Surrogate-model predictions

{"compound": "Fd-3m Si(100) on Ibam SiSe2(010)", "method": "ML-predicted r2SCAN+rVV10", "W_sep [J/m²]": 0.45}
{"compound": "InGaP2(001) [zincblende (100)] covered by Sb2S3(101)", "method": "ML-predicted r2SCAN+rVV10", "W_sep [J/m²]": 0.53}
{"compound": "LiPd(10-10) covered by Ag(111)", "method": "ML-predicted r2SCAN+rVV10", "W_sep [J/m²]": 2.45}
{"compound": "P63/mmc Cd(10-10) on P63/mmc Pt2B(10-10)", "method": "ML-predicted r2SCAN+rVV10", "W_sep [J/m²]": 2.36}
{"compound": "NaCl(110) covered by Hf(10-11)", "method": "ML-predicted r2SCAN+rVV10", "remark": "this method failed a lab check: work of separation", "W_sep [J/m²]": 0.79}
{"compound": "MgB4(100) covered by TiGe2(010)", "method": "ML-predicted r2SCAN+rVV10", "remark": "this method failed a lab check: work of separation", "W_sep [J/m²]": 1.42}
{"compound": "Ba3In2O6(001) covered by SiC2N4(100)", "method": "ML-predicted r2SCAN+rVV10", "W_sep [J/m²]": 0.53}
{"compound": "P3112 V6C5(0001) on P-6m2 MoP(0001)", "method": "ML-predicted r2SCAN+rVV10", "W_sep [J/m²]": 6.26}
{"compound": "Au(111) covered by DyH2(110)", "method": "ML-predicted r2SCAN+rVV10", "W_sep [J/m²]": 2.18}
{"compound": "hexagonal YSi2(10-10) covered by NbAu2(10-10)", "method": "ML-predicted r2SCAN+rVV10", "W_sep [J/m²]": 3.85}
{"compound": "LiI(110) covered by cubic CdSe(110)", "method": "ML-predicted r2SCAN+rVV10", "W_sep [J/m²]": 0.59}
{"compound": "Cs(111) covered by TbZn(111)", "method": "ML-predicted r2SCAN+rVV10", "W_sep [J/m²]": 0.84}
{"compound": "TiTe2(0001) covered by HfRu(100)", "method": "ML-predicted r2SCAN+rVV10", "W_sep [J/m²]": 2.26}
{"compound": "AgScSe2(10-14) covered by Zr(10-11)", "method": "ML-predicted r2SCAN+rVV10", "remark": "this method failed a lab check: work of separation", "W_sep [J/m²]": 2.58}
{"compound": "NbIr(100) covered by Ag(111)", "method": "ML-predicted r2SCAN+rVV10", "W_sep [J/m²]": 2.88}
{"compound": "P6/mmm NbB2(11-20) on I4/mmm Hf3Te2(001)", "method": "ML-predicted r2SCAN+rVV10", "W_sep [J/m²]": 0.76}
{"compound": "I41md TaP(001) on Cmcm CaSO4(010)", "method": "ML-predicted r2SCAN+rVV10", "remark": "this method failed a lab check: work of separation", "W_sep [J/m²]": 0.87}
{"compound": "Rh(001) on OsO2(101) (rutile structure)", "method": "ML-predicted r2SCAN+rVV10", "remark": "this method has passed no lab check, and failed one on pairs that react", "W_sep [J/m²]": 3.13}
{"compound": "NdScO3(100) covered by AlAs(110)", "method": "ML-predicted r2SCAN+rVV10", "W_sep [J/m²]": 1.95}
{"compound": "Ti(0001) covered by ZrAl3(001)", "method": "ML-predicted r2SCAN+rVV10", "W_sep [J/m²]": 4.06}
{"compound": "CaMg2As2(10-11) covered by TiSe(10-10)", "method": "ML-predicted r2SCAN+rVV10", "remark": "this method failed a lab check: work of separation", "W_sep [J/m²]": 0.34}
{"compound": "YNi2(111) covered by MgPd(111)", "method": "ML-predicted r2SCAN+rVV10", "W_sep [J/m²]": 2.87}
{"compound": "Pm-3m HfIr3(100) on I4/mmm VNi3(001)", "method": "ML-predicted r2SCAN+rVV10", "W_sep [J/m²]": 6.3}
{"compound": "Ge(110) covered by Bi(0001)", "method": "ML-predicted r2SCAN+rVV10", "remark": "this method failed a lab check: work of separation", "W_sep [J/m²]": 0.67}
{"compound": "Ba2NF(01-12) covered by ZnSe(111)B", "method": "ML-predicted r2SCAN+rVV10", "W_sep [J/m²]": 1.49}
{"compound": "Re(0001) covered by HoAs(100)", "method": "ML-predicted r2SCAN+rVV10", "W_sep [J/m²]": 2.5}
{"compound": "Cu2SnTe3(101) covered by β-Co(110)", "method": "ML-predicted r2SCAN+rVV10", "W_sep [J/m²]": 2.18}
{"compound": "Zr3AlN(001) covered by Ag(111)", "method": "ML-predicted r2SCAN+rVV10", "W_sep [J/m²]": 2.34}
{"compound": "Pm-3m ZrRh3(110) on P42/mnm IrO2(100)", "method": "ML-predicted r2SCAN+rVV10", "W_sep [J/m²]": 3.79}
{"compound": "NdCuS2(001) covered by Li3P(0001)", "method": "ML-predicted r2SCAN+rVV10", "W_sep [J/m²]": 0.59}
{"compound": "hexagonal C(0001) covered by V3B4(110)", "method": "ML-predicted r2SCAN+rVV10", "W_sep [J/m²]": 0.4}
{"compound": "Sb2Te(0001) covered by ThGe(100)", "method": "ML-predicted r2SCAN+rVV10", "W_sep [J/m²]": 0.88}